Estimates, from a fitted model

Take the ML-estimated fundamental band gap of Ba₂ZrTi₂S₈ to be 0.85 electron volts. Take the ML-estimated total thermal conductivity of SrZn₃SiAs₄ to be 1.81 W/(m K).